Surrogate-model predictions

ML-predicted HSE run on monoclinic HfO2 (P21/c), Ag on Hf's site next to interstitial O (remark: shallow levels aren't counted) finished: (+/0) charge transition level above the VBM = 0.97 eV